Rough figures, taken from calculations and perturbed at random

With approximate HSE06, we obtain for a nearest-neighbor pair of a missing silicon atom and a carbon atom occupying a silicon site in silicon (remark: the host may rearrange around v_Si(-2)) a fixed-charge binding energy (q = -2) of 0.56 eV.
Calculations on Mg on Al's site next to a vacancy of N in wurtzite AlN with approximate HSE06 yield a E(+2/+1) − E_VBM of 1.52 eV.